Machine-learning estimates, not calculations

Task: estimate the ML-predicted HSE06 result for gallium substituting for titanium next to a tungsten atom occupying a titanium site in anatase TiO2 [I41/amd].
Answer: binding energy when E_F lies at the conduction band's bottom 0.07 eV

Task: estimate the ML-predicted HSE06 result for P substituting for O in the first coordination shell of the As_O substitutional defect in α-quartz SiO2 (remark: shallow levels aren't counted).
Answer: (+3/+2) level measured from the valence band maximum 0.23 eV

Q: What does estimated HSE06 give for Mg on Ga's site next to interstitial Cu in β-Ga2O3?
A: The binding energy with the Fermi level at the host's own trapped hole's level is 0.44 eV.

Task: estimate the ML-HSE06 result for Be at a Ga site paired with a N atom at an interstitial site in wurtzite GaN [P63mc].
Answer: pair binding energy (Be_Ga(0) + N_i(+2) → Be_Ga–N_i(+2)) 2.75 eV

Task: estimate the estimated HSE06 result for the Na_i defect immediately neighbouring a single K interstitial in wurtzite AlN.
Answer: binding energy (positive if they attract) (K_i(-1) + Na_i(+1) → K_i–Na_i(0)) 1.27 eV

Task: estimate the ML-predicted HSE06 result for the Nb-on-Hf substitution next to In substituting for Hf in monoclinic HfO2.
Answer: fixed-charge binding energy for In_Hf(-1) + Nb_Hf(-1) → In_Hf–Nb_Hf(-2) -0.16 eV

Task: estimate the estimated r2SCAN result for Fe migration by the vacancy mechanism in SiC [F-43m] (3C, on Si's site, paired with a vacancy of Si, charge +1).
Answer: activation energy for migration 5.27 eV

Q: What does estimated HSE06 give for a complex of a P atom occupying a Ge site and interstitial C in germanium?
A: The binding energy for P_Ge(+1) + C_i(0) → P_Ge–C_i(+1) is 0.57 eV.

Q: What does ML-estimated HSE06 give for Fe on Zn's site next to In on O's site in InGaZnO4 [P2/m] (an ordered alloy) (remark: shallow levels aren't counted)?
A: The transition level below conduction band (+1/0) is 0.82 eV.

Task: estimate the ML-HSE06 result for the interstitial Sb atom in the +1 charge state in Y3Al5O12 (garnet).
Answer: migration barrier 0.77 eV

Task: estimate the ML-HSE06 result for C occupying one Si site with one Si atom in an interstitial position as its nearest neighbour in HfSiO4 [I41/amd] (remark: shallow levels aren't counted).
Answer: depth of the 0/-2 level below the CBM 1.49 eV

Task: estimate the ML-estimated HSE06 result for Al on B's site next to P on N's site in h-BN [P63/mmc] (remark: shallow levels aren't counted).
Answer: +3/+2 thermodynamic level (from VBM) 0.38 eV